Machine-learning estimates, not calculations

ML-predicted r²SCAN+rVV10 gives P21/m HfTe3(001) on I4/m Nb5Te4(110) a work of separation of 0.41 J/m².
ML-predicted r²SCAN+rVV10 predicts that the Im-3m molybdenum(111)/P3121 beryllium fluoride (10-10) interface (remark: this method failed a lab check: work of separation) has a work of separation of 0.8 J/m².
ML-predicted r²SCAN+rVV10 gives Fm-3m Al(110) on Pm-3m SrTiO3(100) (remark: this method failed a lab check: work of separation) a work of separation of 1.61 J/m².
ML-predicted r²SCAN+rVV10 gives a cadmium(0001)/lithium oxide (110) stack (remark: this method failed a lab check: a work of adhesion's change between two substrates) a work of separation of 0.74 J/m².
ML-predicted r²SCAN+rVV10 predicts that the P-3m1 calcium magnesium nitride (0001)/I4/mmm Ba2ZnN2(001) interface has a work of separation of 0.8 J/m².
ML-predicted r²SCAN+rVV10 gives P63/mmc K3Bi(0001) on I-42m Cu2ZnSiTe4(103) a work of separation of 0.8 J/m².
ML-predicted r²SCAN+rVV10 predicts that I4/mmm Sr4P2O(001) on P-31m CdAs2O6(10-12) has a work of separation of 2.27 J/m².
ML-predicted r²SCAN+rVV10 predicts that the I4/m CsAgO(110)/P63/mmc tungsten diselenide (0001) interface has a work of separation of 0.34 J/m².